A fitted model's guesses for known or invented materials (not first-principles results).

1. platinum(001) in contact with yttrium oxyfluoride (0001): ML-r²SCAN+rVV10 (remark: this method failed a lab check) work of separation 0.54 J/m²
2. nickel(001) in contact with Sr-terminated SrVO₃(001): ML-r²SCAN+rVV10 (remark: this method failed a lab check) work of separation 1.36 J/m²
3. Li(110) on BaO-ended BaTiO3(001) (cubic perovskite structure): ML-r²SCAN+rVV10 (remark: this method failed a lab check) work of separation 0.79 J/m²
4. osmium(0001) in contact with lithium tantalate (101̄0): ML-r²SCAN+rVV10 (remark: this method failed a lab check) work of separation 1.41 J/m²
5. tantalum(110) in contact with N-terminated ε-TaN-structured tantalum nitride (112̄1): ML-r²SCAN+rVV10 (remark: this method failed a lab check) work of separation 4.29 J/m²
6. ruthenium aluminide (110) in contact with lanthanum scandate (010): ML-r²SCAN+rVV10 (remark: this method failed a lab check) work of separation 1.52 J/m²
7. aluminum(001) in contact with diamond-structured carbon(111): ML-r²SCAN+rVV10 (remark: this method failed a lab check) work of separation 1.02 J/m²
8. nickel(001) in contact with C49-structured titanium disilicide (001): ML-r²SCAN+rVV10 (remark: this method failed a lab check) work of separation 4.65 J/m²